Within ML-r2SCAN+rVV10, amorphous Al/Ti-doped Nb<sub>2</sub>O<sub>5</sub> (11 cation % Al and 6 cation % Ti) (remark: a learned potential made the glass) is found to have a formation energy relative to the pure elements of -2.9 eV per atom.
amorphous Hf70Si30 oxide was studied in ML-r2SCAN+rVV10 (remark: a learned potential made the glass), where its formation energy relative to the pure elements equals -3.5 eV per atom.
amorphous Hf<sub>16.9</sub>La<sub>9.9</sub>Zr<sub>5.1</sub>Al<sub>4.8</sub>O<sub>57.6</sub>N<sub>5.7</sub> was studied in ML-r2SCAN+rVV10 (remark: a learned potential made the glass), where its formation energy relative to the pure elements equals -3.5 eV per atom.
Within ML-DFT-r2SCAN, amorphous Co75P13Hf12 (remark: a learned potential made the glass) is found to have a formation energy relative to the pure elements of -0.2 eV per atom.
amorphous cobalt-iron-boron (38 at.% Co, 33 at.% Fe and 29 at.% B) was studied in ML-DFT-r2SCAN (remark: a learned potential made the glass), where its formation energy relative to the pure elements equals 0.0 eV per atom.
Within ML-r2SCAN+rVV10, amorphous silicon-antimony-tellurium-selenium (24 at.% Si, 43 at.% Sb, 5 at.% Te and 28 at.% Se) (remark: a learned potential made the glass) is found to have a formation energy relative to the pure elements of 0.0 eV per atom.
Within ML-r2SCAN+rVV10, amorphous Si<sub>25.1</sub>Al<sub>10.4</sub>Ca<sub>4.4</sub>O<sub>40.3</sub>N<sub>19.9</sub> (remark: a learned potential made the glass) is found to have a formation energy relative to the pure elements of -2.4 eV per atom.
Within ML-r2SCAN+rVV10, amorphous Ti56Lu44 oxide (remark: a learned potential made the glass) is found to have a formation energy relative to the pure elements of -3.5 eV per atom.
amorphous molybdenum-zirconium-copper (42 at.% Mo, 31 at.% Zr and 27 at.% Cu) was studied in ML-DFT-r2SCAN (remark: a learned potential made the glass), where its formation energy relative to the pure elements equals 0.1 eV per atom.
amorphous Si:H (48 at.% H, density 2.053 g/cm³) was studied in ML-r2SCAN+rVV10 (remark: a learned potential made the glass), where its formation energy relative to the pure elements equals 0.2 eV per atom.
Within ML-r2SCAN+rVV10, amorphous Hf<sub>27</sub>Sr<sub>14.5</sub>O<sub>38.6</sub>N<sub>19.9</sub> (remark: a learned potential made the glass) is found to have a formation energy relative to the pure elements of -2.9 eV per atom.
Within ML-DFT-r2SCAN, amorphous calcium-zirconium-boron (65 at.% Ca, 8 at.% Zr and 27 at.% B) (remark: a learned potential made the glass) is found to have a formation energy relative to the pure elements of -0.1 eV per atom.
amorphous W-Mg-O (cation ratio W:Mg = 69:31) was studied in ML-r2SCAN+rVV10 (remark: a learned potential made the glass), where its formation energy relative to the pure elements equals -2.4 eV per atom.
Within ML-r2SCAN+rVV10, amorphous Ga-Si-O (cation ratio Ga:Si = 53:47) (remark: a learned potential made the glass) is found to have a formation energy relative to the pure elements of -2.4 eV per atom.
amorphous Mg<sub>24</sub>Hf<sub>19.6</sub>O<sub>42.9</sub>N<sub>13.5</sub> was studied in ML-r2SCAN+rVV10 (remark: a learned potential made the glass), where its formation energy relative to the pure elements equals -2.8 eV per atom.
amorphous Hf64P36 oxide was studied in ML-r2SCAN+rVV10 (remark: a learned potential made the glass), where its formation energy relative to the pure elements equals -3.3 eV per atom.
Within ML-r2SCAN+rVV10, amorphous Ge/Ba-doped HfO<sub>2</sub> (10 cation % Ge and 8 cation % Ba) (remark: a learned potential made the glass) is found to have a formation energy relative to the pure elements of -3.5 eV per atom.
amorphous N:H (34 at.% H, density 1.947 g/cm³) was studied in ML-r2SCAN+rVV10 (remark: a learned potential made the glass), where its formation energy relative to the pure elements equals -0.1 eV per atom.
Within ML-r2SCAN+rVV10, amorphous (Nb<sub>0.73</sub>Ta<sub>0.17</sub>P<sub>0.1</sub>)<sub>2</sub>O<sub>5</sub> (remark: a learned potential made the glass) is found to have a formation energy relative to the pure elements of -2.8 eV per atom.
Within ML-r2SCAN+rVV10, amorphous gallium-germanium-selenium (10 at.% Ga, 13 at.% Ge and 77 at.% Se) (remark: a learned potential made the glass) is found to have a formation energy relative to the pure elements of -0.2 eV per atom.
Within ML-r2SCAN+rVV10, amorphous Ge44As16Te25S15 (remark: a learned potential made the glass) is found to have a formation energy relative to the pure elements of 0.0 eV per atom.
amorphous Si59B28Ta13 was studied in ML-DFT-r2SCAN (remark: a learned potential made the glass), where its formation energy relative to the pure elements equals 0.2 eV per atom.
Within ML-r2SCAN+rVV10, amorphous (Bi<sub>0.89</sub>La<sub>0.11</sub>)<sub>2</sub>O<sub>3</sub> (remark: a learned potential made the glass) is found to have a formation energy relative to the pure elements of -1.5 eV per atom.
amorphous Hf-Si-Ca-Ti-O (cation ratio Hf:Si:Ca:Ti = 61:27:8:4) was studied in ML-r2SCAN+rVV10 (remark: a learned potential made the glass), where its formation energy relative to the pure elements equals -3.5 eV per atom.
amorphous arsenic-antimony-selenium-sulfur (23 at.% As, 31 at.% Sb, 13 at.% Se and 33 at.% S) was studied in ML-r2SCAN+rVV10 (remark: a learned potential made the glass), where its formation energy relative to the pure elements equals -0.1 eV per atom.
amorphous Al-Ge-Sn-In-O (cation ratio Al:Ge:Sn:In = 39:29:27:5) was studied in ML-r2SCAN+rVV10 (remark: a learned potential made the glass), where its formation energy relative to the pure elements equals -2.2 eV per atom.
amorphous SiB<sub>2.727</sub>C<sub>3.273</sub>N<sub>2.091</sub> (density 2.765 g/cm³) was studied in ML-r2SCAN+rVV10 (remark: a learned potential made the glass), where its formation energy relative to the pure elements equals -0.2 eV per atom.
amorphous cobalt-iron-niobium-boron (39 at.% Co, 27 at.% Fe, 12 at.% Nb and 22 at.% B) was studied in ML-DFT-r2SCAN (remark: a learned potential made the glass), where its formation energy relative to the pure elements equals 0.0 eV per atom.
Within ML-r2SCAN+rVV10, amorphous Si<sub>27.8</sub>Mg<sub>7.7</sub>Al<sub>4.3</sub>La<sub>3</sub>O<sub>23.5</sub>N<sub>33.8</sub> (remark: a learned potential made the glass) is found to have a formation energy relative to the pure elements of -1.9 eV per atom.
amorphous iron-aluminum-boron (87 at.% Fe, 4 at.% Al and 9 at.% B) was studied in ML-DFT-r2SCAN (remark: a learned potential made the glass), where its formation energy relative to the pure elements equals 0.1 eV per atom.
amorphous germanium-silicon-tellurium (18 at.% Ge, 37 at.% Si and 45 at.% Te) was studied in ML-r2SCAN+rVV10 (remark: a learned potential made the glass), where its formation energy relative to the pure elements equals 0.1 eV per atom.
Within ML-r2SCAN+rVV10, amorphous (Hf<sub>0.55</sub>Si<sub>0.41</sub>Ti<sub>0.04</sub>)O<sub>2</sub> (remark: a learned potential made the glass) is found to have a formation energy relative to the pure elements of -3.4 eV per atom.